Task: estimate the ML-DFT-r2SCAN result for CsAlSb$_5$BrO$_{10}$ in P6$_3$/m.
Answer: r2SCAN-calculated gap in the absence of spin-orbit effects 3.38 eV

Task: estimate the ML-DFT-r2SCAN result for NaAs$_4$S$_6$At in P6/mmm.
Answer: r2SCAN-calculated gap in the absence of spin-orbit effects 1.48 eV